At the ML-DFT-r2SCAN level, Nb2Ta3O11BrF (P1, No. 1) shows an estimated Eg of 0.00 eV.

According to ML-DFT-r2SCAN, Ga4Pt2ScCa (Amm2, No. 38) has an estimated Eg of 0.00 eV.

At the ML-DFT-r2SCAN level, VZr6Y17O36 (P1, No. 1) shows an estimated Eg of 0.71 eV.

At the ML-DFT-r2SCAN level, MgCa3Li6P2Cl8 (P1, No. 1) shows an estimated Eg of 2.44 eV.